A fitted model's guesses for known or invented materials.

- YZrWOs3 in P6_3mc, #186: ML-r2SCAN shear modulus 66 GPa
- Cs2TiI6 in Fm-3m, #225: ML-r2SCAN+rVV10 shear modulus 7 GPa
- FeTcPtCu in F-43m, #216: ML-r2SCAN shear modulus 72 GPa
- DyY3Zn2Ge2Pd7 in C2/c: ML-r2SCAN shear modulus 39 GPa
- CaB12 in I-42m: ML-r2SCAN shear modulus 185 GPa
- TiBN2 in P2_1, #4: ML-r2SCAN shear modulus 130 GPa
- C10H12AgN3O6 in P-1, #2: ML-r2SCAN+rVV10 shear modulus 7 GPa
- CrMn2Te4 in Fd-3m, #227: ML-r2SCAN shear modulus 15 GPa